| Crystal | Space group | Case | Method | Remark | Charge-state transition level (0/1-) referenced to the VBM [eV] |
|---|---|---|---|---|---|
| Li3TaO4 | C2/c | W on Ta's site | ML-HSE06 | further charges may be stable | 4.94 |
| α-dibismuth trimolybdenum dodecaoxide | - | Fe atom occupying a Mo lattice site (Fe$_\text{Mo}$) | ML-HSE06 | further charges may be stable | 0.71 |
| MgSTeZn | R3m, rhombohedral | N atom occupying a Te lattice site (N$_\text{Te}$) | ML-r²SCAN+rVV10 with HSE06 band edges | further charges may be stable | 0.12 |
| Mg$_{3}$N$_{4}$W | Pmn2$_{1}$, orthorhombic | Nb atom occupying a W lattice site (Nb$_\text{W}$) | ML-r²SCAN with HSE06 band edges | further charges may be stable | 0.86 |
| AgInMg$_{2}$Te$_{4}$ | I$\bar{4}$2m, tetragonal | Li atom occupying a Mg lattice site (Li$_\text{Mg}$) | ML-r²SCAN+rVV10 with HSE06 band edges | further charges may be stable | 0.21 |
| C4H4CdN10 | Pbcn | Li on Cd's site | ML-r²SCAN with HSE06 band edges | further charges may be stable | 1.36 |
| LiO$_{2}$Pr | P2$_{1}$/c, monoclinic | Mg atom occupying a Pr lattice site (Mg$_\text{Pr}$) | ML-r²SCAN with HSE06 band edges | further charges may be stable; 4f levels left out | 0.86 |
| B$_{2}$BaO$_{7}$Sb$_{2}$ | R32, rhombohedral | Sn atom occupying a Sb lattice site (Sn$_\text{Sb}$) | ML-HSE06 | further charges may be stable | 1.46 |
| Ag$_{2}$BeSe$_{4}$Si | I$\bar{4}$2m, tetragonal | vacant Si site (Va$_\text{Si}$) | ML-r²SCAN with HSE06 band edges | further charges may be stable | 0.77 |
| C6H6N2O5 | P-1 | O vacancy | ML-HSE06 | further charges may be stable | 3.06 |
| Al$_{2}$As$_{3}$In | Cc, monoclinic | Mg atom occupying an In lattice site (Mg$_\text{In}$) | ML-r²SCAN+rVV10 with HSE06 band edges | further charges may be stable | 0.04 |
| hafnium dioxide | Pnma, orthorhombic | Nb atom occupying a Hf lattice site (Nb$_\text{Hf}$) | ML-r²SCAN with HSE06 band edges | further charges may be stable | 4.15 |
| lead fluoride sulfate | C2/c, monoclinic | Pt atom occupying an O lattice site (Pt$_\text{O}$) | ML-HSE06 | further charges may be stable | 2.53 |
| C$_{10}$H$_{10}$N$_{4}$O | P$\bar{1}$, triclinic | vacant O site (Va$_\text{O}$) | ML-HSE06 | further charges may be stable | 3.32 |
| calcium dioxide | C2/c, monoclinic | As atom occupying an O lattice site (As$_\text{O}$) | ML-r²SCAN with HSE06 band edges | further charges may be stable | 2.87 |
| GeSi$_{3}$ | P$\bar{4}$m2, tetragonal | Sb atom occupying a Ge lattice site (Sb$_\text{Ge}$) | ML-DD-RSH-CAM | further charges may be stable | 1.36 |
| hafnium(IV) selenide | P$\bar{3}$m1, trigonal | N atom occupying a Se lattice site (N$_\text{Se}$) | ML-HSE06 | further charges may be stable | 0.00 |
| BaBRhO4 | P42/nmc | K on Ba's site | ML-r2SCAN | further charges may be stable | 0.50 |
| BCsSe$_{3}$ | P2$_{1}$/c, monoclinic | N atom occupying a Se lattice site (N$_\text{Se}$) | ML-r²SCAN+rVV10 with HSE06 band edges | further charges may be stable | 0.94 |
| Cu$_{2}$SiTe$_{4}$Zn | I$\bar{4}$2m, tetragonal | Cu on the Zn site (Cu$_\text{Zn}$) | ML-r²SCAN+rVV10 with HSE06 band edges | further charges may be stable | 0.01 |
| Ba$_{2}$GaNbO$_{6}$ | Fm$\bar{3}$m, cubic | Hf atom occupying a Nb lattice site (Hf$_\text{Nb}$) | ML-r²SCAN with HSE06 band edges | further charges may be stable | 0.71 |
| Cu2BeSiS4 | I-42m | S vacancy | ML-r²SCAN with HSE06 band edges | further charges may be stable | 1.69 |
| Sc2S3 | Fddd | Cl on S's site | ML-r²SCAN with HSE06 band edges | further charges may be stable | 2.30 |
| SrLi2SiTeSe3 | Cm, #8 | N dopant on a Te site (N_{Te}) | ML-r²SCAN+rVV10 with HSE06 band edges | further charges may be stable | 0.28 |
| strontium fluoride chloride | P4/nmm, tetragonal | Li atom occupying a Sr lattice site (Li$_\text{Sr}$) | ML-DD-RSH-CAM | further charges may be stable | 2.60 |
| MgZnSn2As4 | I-4 | Fe on Mg's site | ML-HSE06 | further charges may be stable | 1.17 |
| B$_{2}$Be$_{2}$S$_{3}$Se | C2, monoclinic | vacant Se site (Va$_\text{Se}$) | ML-DD-RSH-CAM | further charges may be stable | 2.55 |
| Ag$_{2}$HgS$_{4}$Si | Pmn2$_{1}$, orthorhombic | vacant Ag site (Va$_\text{Ag}$) | ML-r²SCAN with HSE06 band edges | further charges may be stable | 0.08 |
| Al2O3 | R-3c | Ti on Al's site | ML-r2SCAN | further charges may be stable | 6.34 |
| CaCuSe$_{2}$TeY | Cmcm, orthorhombic | N atom occupying a Te lattice site (N$_\text{Te}$) | ML-HSE06 | further charges may be stable | 0.05 |
| AuRb$_{3}$Si$_{4}$ | Pmmn, orthorhombic | Sr atom occupying a Rb lattice site (Sr$_\text{Rb}$) | ML-HSE06 | further charges may be stable | 1.58 |
| Cu$_{2}$N$_{2}$S$_{2}$Se$_{2}$SiZn | C2/c, monoclinic | P atom occupying a Si lattice site (P$_\text{Si}$) | ML-r²SCAN with HSE06 band edges | further charges may be stable | 1.42 |